Properties predicted by machine learning for known or invented materials (not simulated directly):

According to ML-r²SCAN, Li2 S4 W1 (space group P-42m, #111) has a hole effective mass of 1.75 mₑ.
At the ML-PBEsol level, Sc5Ti3O8 (space group C2/m) shows a G-modulus of 109 GPa.